Values estimated by a neural network for real and hypothetical materials (not simulated directly):

Compound	Symmetry	Case	Theory	Migration barrier [eV]
Ga₂Sr₇Te₁₀	P4/m, No. 83	Te diffusion via vacancies, ion charge: -2, path: the easiest	ML-r2SCAN+rVV10 on a learned potential's paths	1.09
Pb₄SrSe₅	Immm, No. 71	Sr diffusion via vacancies, ion charge: 2, path: the easiest	ML-r2SCAN+rVV10 on a learned potential's paths	1.59
ordered Ge₀.₇₅Si₀.₂₅	I4̄2d, No. 122	Si diffusion via vacancies, ion charge: 2, path: the easiest	ML-r2SCAN on a learned potential's paths	1.00
InIr₂Nb₂Sb	I4̄2d, No. 122	Ir diffusion via vacancies, path: the easiest	ML-HSE06 on a learned potential's paths	2.51
Ag₃GeO₄	C2, No. 5	O diffusion via vacancies, path: the easiest	ML-r2SCAN on a learned potential's paths	0.65
PdCuCl₄	P2₁/c, No. 14	Cl diffusion via vacancies, ion charge: -1, path: the easiest	ML-r2SCAN+rVV10 on a learned potential's paths	0.64
MnO (manganese(II) oxide)	Fm3̄m, No. 225	O interstitial migration, path: the easiest	ML-r2SCAN on a learned potential's paths	0.60
NbGe₂ (niobium digermanide)	I4/mcm, No. 140	Nb diffusion via vacancies, path: the easiest	ML-r2SCAN on a learned potential's paths	2.51
MnVSi₄	P6₄22, No. 181	vanadium diffusion via vacancies, ion charge: 3, path: the easiest	ML-HSE06 on a learned potential's paths	2.62
Al₃AgP₂Te₂	P4̄m2, No. 115	Ag interstitial migration, ion charge: 1, path: the easiest	ML-r2SCAN+rVV10 on a learned potential's paths	0.07
Ca2TmNbO6	Imm2	O migration by the vacancy mechanism, charge: -2, path: the easiest	ML-r2SCAN on a learned potential's paths	0.66
Sr5Si2As6	Pbam	Sr migration by the vacancy mechanism, charge: 2, path: the easiest	ML-r2SCAN+rVV10 on a learned potential's paths	0.71
Mg₂BaS₃	Cmcm, No. 63	Ba interstitial migration, ion charge: 1, path: the easiest	ML-HSE06 on a learned potential's paths	0.93
ordered HfGe₀.₇₅Si₀.₂₅	P2₁/m, No. 11	Ge diffusion via vacancies, path: the easiest	ML-r2SCAN on a learned potential's paths	0.82
CaPd8	I4/mmm	Pd migration by the vacancy mechanism, path: the easiest	ML-r2SCAN on a learned potential's paths	0.97
AlZn₉Ag₂	P4/mmm, No. 123	Al diffusion via vacancies, path: the easiest	ML-r2SCAN on a learned potential's paths	1.00
C₁₄H₄O₆	P2₁/c, No. 14	O diffusion via vacancies, ion charge: -2, path: the easiest	ML-r2SCAN on a learned potential's paths	0.96
Fe₁₄Mn₂Ta₁₅Si₁₁	Amm2, No. 38	Ta diffusion via vacancies, path: the easiest	ML-r2SCAN on a learned potential's paths	2.48
Ag2SiS3	Cc	Ag migration by the interstitial mechanism, charge: 1, path: the easiest	ML-r2SCAN on a learned potential's paths	0.06
RaGa4H2O8	P-31c	O migration by the vacancy mechanism, charge: 2, path: the easiest	ML-HSE06 on a learned potential's paths	0.90
SrLa2C	P-3m1	La migration by the vacancy mechanism, path: the easiest	ML-r2SCAN on a learned potential's paths	0.79
CaPGe	P6₃/mmc, No. 194	Ca interstitial migration, path: the easiest	ML-r2SCAN on a learned potential's paths	0.43
GeSe (germanium selenide)	Pnma, No. 62	Se diffusion via vacancies, ion charge: -2, path: the easiest	ML-HSE06 on a learned potential's paths	0.72
Gd₂LiRbS₄	Cmcm, No. 63	Rb diffusion via vacancies, ion charge: 2, path: the easiest	ML-HSE06 on a learned potential's paths	0.92
TaGe₂ (tantalum digermanide)	I4₁/amd, No. 141	Ge diffusion via vacancies, path: the easiest	ML-r2SCAN on a learned potential's paths	0.34
BiScO₃ (bismuth scandate)	Pna2₁, No. 33	O diffusion via vacancies, ion charge: -2, path: the easiest	ML-r2SCAN on a learned potential's paths	0.50
C₅H₄	P2₁/m, No. 11	H diffusion via vacancies, path: the easiest	ML-HSE06 on a learned potential's paths	0.73
AlCu₃	P6₃/mmc, No. 194	Cu interstitial migration, path: the easiest	ML-r2SCAN on a learned potential's paths	0.08
Ba4Zn3Si5	P-6m2	Ba migration by the vacancy mechanism, path: the easiest	ML-r2SCAN on a learned potential's paths	1.11
MnTi₇N₈	Fm3̄m, No. 225	N diffusion via vacancies, path: the easiest	ML-r2SCAN on a learned potential's paths	3.38
Ba₁₆Si₁₇N₃₄	F4̄3m, No. 216	Ba diffusion via vacancies, path: the easiest	ML-r2SCAN on a learned potential's paths	1.77
TaTmCa₂O₆	P31m, No. 157	Ca interstitial migration, ion charge: 2, path: the easiest	ML-r2SCAN on a learned potential's paths	0.75